Values estimated by a neural network.

crystal, space group, functional, remark, result
amorphous Na36Se64, -, ML-r²SCAN+rVV10, a learned potential made the glass, Young's modulus E 20.1 GPa
CoPd7In2, I4/mmm, ML-r²SCAN, -, plasma frequency 4.02 eV
GaAs0.25Sb0.75/ZnTe on GaSb(001), -, ML-HSE06 with spin–orbit coupling, this method failed a lab check, band offset CBM(ZnTe) − CBM(GaAs0.25Sb0.75) 0.90 eV
Y3InTe6, Cmc21, ML-DD-RSH-CAM with spin-orbit coupling, -, predicted VBM–CBM gap 1.38 eV